Machine-learning estimates for real and hypothetical materials.

Task: estimate the ML-r²SCAN result for TiAgSn [Pnma].
Answer: N(EF) 0.347 per eV per atom

Q: What does ML-r²SCAN give for NiIn2As2O [P4/mmm]?
A: The product of resistivity and electron mean free path along the least favourable axis is 48.0 ×10⁻¹⁶ Ω m².

Task: estimate the ML-r2SCAN+rVV10 result for Fr4InSbCl12 [P4/mmm].
Answer: predicted band gap including spin-orbit coupling 1.20 eV

Task: estimate the ML-r²SCAN result for La5Sc3 [P3m1].
Answer: ε2^inter(1.5 eV) 33.3